Machine-learning estimates, not calculations

At the ML-estimated DFT-HSE06 level, the Cl_{O}-P_{O} associate in θ-Al2O3 (C2/m, No. 12) (remark: shallow levels aren't counted) shows a transition level above valence band (+4/+2) of 0.88 eV.
According to estimated DFT-HSE06, Y on La's site next to interstitial F in hexagonal La2O3 (P-3m1) (remark: shallow levels aren't counted) has a transition level above valence band (0/-1) of 0.98 eV.
According to ML-predicted DFT-HSE06, the Ba_{Ti}-Cl_{O} associate in tetragonal SrTiO3 (remark: shallow levels aren't counted) has a transition level above valence band (+2/+1) of 0.49 eV.
At the ML-DFT-HSE06 level, Bi incorporated on the Si sublattice paired with vanadium incorporated on the Si sublattice in 4H-SiC (P6_3mc, No. 186) (remark: shallow levels aren't counted) shows a transition level above valence band (+2/+1) of 0.62 eV.
At the ML-predicted DFT-HSE06 level, Ga on Zr's site next to interstitial N in monoclinic ZrO2 (P21/c) (remark: shallow levels aren't counted) shows a transition level above valence band (0/-2) of 2.94 eV.
According to ML-estimated DFT-HSE06, the I_{O}-Y_{Si} associate in α-quartz SiO2 (remark: shallow levels aren't counted) has a transition level above valence band (+2/+1) of 1.32 eV.
According to surrogate DFT-HSE06, the As_{N}-V_{Al} associate in w-AlN (remark: shallow levels aren't counted) has a transition level above valence band (+1/0) of 2.29 eV.
According to ML-DFT-HSE06, the Nb_{Ga}-Zn_{Ga} associate in CuAu-I ordered InGaAs2 (modeled as an ordered alloy) (remark: shallow levels aren't counted) has a transition level above valence band (+1/-1) of 0.59 eV.
At the ML-estimated DFT-HSE06 level, the P_{Hf}-W_{Zr} associate in monoclinic HfZrO4 (hafnium zirconium oxide) (Pc, No. 7) (modeled as an ordered alloy) (remark: shallow levels aren't counted) shows a transition level above valence band (-5/-6) of 5.46 eV.
According to ML-predicted DFT-HSE06, the Be_{Al}-Nb_{Al} associate in zinc-blende AlAs (remark: shallow levels aren't counted) has a transition level above valence band (0/-1) of 1.47 eV.
At the estimated DFT-HSE06 level, the Ge_{Y}-La_{Y} associate in cubic Y2O3 (Ia-3, No. 206) (remark: shallow levels aren't counted) shows a transition level above valence band (+2/+1) of 0.41 eV.
At the ML-predicted DFT-HSE06 level, the Sb_{Si}-W_{Ge} associate in zinc-blende SiGe (F-43m, No. 216) (modeled as an ordered alloy) (remark: shallow levels aren't counted) shows a transition level above valence band (+1/0) of 0.96 eV.
According to ML-predicted DFT-HSE06, Be on Ga's site next to K on Ga's site in β-Ga2O3 (C2/m) (remark: shallow levels aren't counted) has a transition level above valence band (0/-1) of 1.38 eV.
According to ML-estimated DFT-HSE06, Fe on Hf's site next to Si on O's site in HfO2 (Pca21) (remark: shallow levels aren't counted) has a transition level above valence band (0/-1) of 3.48 eV.
According to estimated DFT-HSE06, the B_{Mg}-Be_{Mg} associate in cubic MgO (magnesium oxide) (Fm-3m, No. 225) (remark: shallow levels aren't counted) has a transition level above valence band (+2/+1) of 0.35 eV.
According to surrogate DFT-HSE06, the Ti_{Ce}-Ni_{i} associate in ceria (CeO2) (Fm-3m, No. 225) (remark: shallow levels aren't counted) has a transition level above valence band (+4/+3) of 0.86 eV.
According to ML-DFT-HSE06, the Cl_{O}-Nb_{Al} associate in rhombohedral LaAlO3 (remark: shallow levels aren't counted) has a transition level above valence band (+1/0) of 5.25 eV.
At the surrogate DFT-HSE06 level, F on As's site next to Si on As's site in zinc-blende GaAs (F-43m) (remark: shallow levels aren't counted) shows a transition level above valence band (+1/-1) of 0.96 eV.
According to estimated DFT-HSE06, the V_{Sc}-K_{i} associate in cubic Sc2O3 (Ia-3, No. 206) (remark: shallow levels aren't counted) has a transition level above valence band (+2/+1) of 0.57 eV.
According to ML-predicted DFT-HSE06, Mg on W's site next to interstitial N in 2H-WS2 (P63/mmc) (remark: shallow levels aren't counted) has a transition level above valence band (-1/-2) of 0.91 eV.
According to surrogate DFT-HSE06, the S_{O}-Cl_{i} associate in rutile TiO2 (remark: shallow levels aren't counted) has a transition level above valence band (+1/0) of 2.22 eV.
According to ML-predicted DFT-HSE06, Y on Ga's site next to interstitial N in wurtzite GaN (P63mc) (remark: shallow levels aren't counted) has a transition level above valence band (+1/0) of 1.71 eV.
According to ML-predicted DFT-HSE06, the Cu_{Zn}-Cl_{i} associate in zincite (ZnO) (remark: shallow levels aren't counted) has a transition level above valence band (+1/0) of 1.84 eV.
According to ML-DFT-HSE06, the V_{N}-V_{Si} associate in β-Si3N4 (remark: shallow levels aren't counted) has a transition level above valence band (+1/0) of 0.93 eV.
At the surrogate DFT-HSE06 level, the Zn_{Zr}-Cl_{i} associate in zircon-type ZrSiO4 (remark: shallow levels aren't counted) shows a transition level above valence band (0/-1) of 1.44 eV.
According to surrogate DFT-HSE06, Mg on Ca's site next to O on F's site in CaF2 (Fm-3m) (remark: shallow levels aren't counted) has a transition level above valence band (0/-1) of 4.12 eV.
According to ML-predicted DFT-HSE06, the Ga_{Cu}-V_{O} associate in cuprite (Cu2O) (remark: shallow levels aren't counted) has a transition level above valence band (+2/+1) of 0.67 eV.